Surrogate-model predictions

formula  theory  remark  work of separation [J/m²]
cubic V₃Si(111)/cubic Laves phase YNi₂(111) stack  surrogate r2SCAN+rVV10  -  3.4
Fm-3m LaH2(111) on Fd-3m LaPt2(111)  surrogate r2SCAN+rVV10  -  1.8
monoclinic Ni₃Sn₄(001)/orthorhombic Sb₂Se₃(100) stack  surrogate r2SCAN+rVV10  this method failed a lab check: work of separation  0.7
tetragonal YSi₂(001)/orthorhombic BaZnOS(010) stack  surrogate r2SCAN+rVV10  this method failed a lab check: work of separation  0.6
chalcopyrite CuInTe₂(001)/cubic ScNiBi(100) stack  surrogate r2SCAN+rVV10  -  1.6
Pmmn Cu3Sn(001) on Pm-3m ZrIr3(100)  surrogate r2SCAN+rVV10  -  3.9
orthorhombic VB(010)/cubic CdSe(111)A stack  surrogate r2SCAN+rVV10  this method failed a lab check: work of separation  2.1
cubic RhSi(100)/high-temperature BaSiO₃(001) stack  surrogate r2SCAN+rVV10  this method failed a lab check: work of separation  0.8
ilmenite-type CaSnO₃(011̄2)/tetragonal InPS₄(100) stack  surrogate r2SCAN+rVV10  -  0.4
C15 PrPt₂(110)/rhombohedral Ga₂O₃(011̄2) stack  surrogate r2SCAN+rVV10  this method failed a lab check: work of separation  2.1
orthorhombic Na₂PtO₂(001)/orthorhombic BaSiN₂(010) stack  surrogate r2SCAN+rVV10  -  1
orthorhombic Ag₂SeO₄(001)/TiO₂(101) (I4₁/amd) stack  surrogate r2SCAN+rVV10  -  0.9
CaF2-type NiSi₂(111)/hexagonal ZnS(0001)A stack  surrogate r2SCAN+rVV10  this method failed a lab check: work of separation  1.2
Fm-3m PtIn2(111) on Cmcm SrSn(010)  surrogate r2SCAN+rVV10  -  1
hexagonal Be(0001)/tetragonal Ba₂ZrO₄(001) stack  surrogate r2SCAN+rVV10  this method failed a lab check: work of separation  0.7
pyrochlore Bi₂Ru₂O₇(110)/cubic ZrRu(110) stack  surrogate r2SCAN+rVV10  -  4.1
trigonal Ta₂C(011̄1)/cubic SrO(100) stack  surrogate r2SCAN+rVV10  this method failed a lab check: work of separation  1
hexagonal TaSi₂(0001)/fcc Cu(100) stack  surrogate r2SCAN+rVV10  -  3.5
tetragonal FePt(001)/orthorhombic ZrPtGe(001) stack  surrogate r2SCAN+rVV10  -  4.3
hexagonal Co(101̄0)/orthorhombic Sr₂Sn(001) stack  surrogate r2SCAN+rVV10  this method failed a lab check: work of separation  2
cubic PdCu₃(100)/kesterite-type Cu₂ZnSnS₄(100) stack  surrogate r2SCAN+rVV10  this method failed a lab check: work of separation  2
P4/mmm MnIr(112) on Fm-3m SnTe(110)  surrogate r2SCAN+rVV10  this method failed a lab check: work of separation  2.2
orthorhombic Cr₃C₂(101)/tetragonal NbRu(101) stack  surrogate r2SCAN+rVV10  -  4.8
B2 HoHg(110)/cubic antiperovskite K₃AuO(110) stack  surrogate r2SCAN+rVV10  this method failed a lab check: work of separation  1